Machine-learning estimates, not calculations

NbIr(110) [P4/mmm]/Si(110) [Fd-3m] by ML-predicted r2SCAN+rVV10 (remark: this method failed a lab check: work of separation) → interfacial work of separation 4.05 J m-2
PtTe(0001) [R-3m]/CuInSe$_{2}$(101) [I-42d] by ML-predicted r2SCAN+rVV10 (remark: this method failed a lab check: work of separation) → interfacial work of separation 0.39 J m-2